A fitted model's guesses (not first-principles results):

CoTiW2S6 (P312) by ML-r²SCAN+rVV10 -> compression modulus 94 GPa
La2MgMoPtO8 (Cc) by ML-r²SCAN+U -> compression modulus 137 GPa
Sr3ScIn12 (P4/mmm) by ML-r2SCAN -> compression modulus 42.7 GPa
ScZrIrAg (P2/c) by ML-r2SCAN -> compression modulus 129 GPa